Output of a DFT surrogate for real and hypothetical materials.

When the Sr$_{0.5}$Ca$_{0.5}$Zr$_{0.5}$Ti$_{0.5}$O$_3$–PbHf$_{0.25}$Zr$_{0.75}$O$_3$ heterointerface, strained to NdGaO$_3$ (001) is calculated with an ML model of a dielectric-dependent hybrid + spin-orbit coupling (remark: this method failed a lab check), the electron barrier from the first layer into the second is -0.53 eV. When amorphous Fe74Si17Mg9 oxynitride with 36% N is calculated with ML-r2SCAN with HSE06's shift (remark: a learned potential made the glass; this method failed a lab check), the estimated Tauc gap is 3.34 eV.